Values estimated by a neural network (not first-principles results):

Ba4MgTe5 in No. 166 / ML-r2SCAN+rVV10 and r2SCAN / electron polaron binding energy 35 meV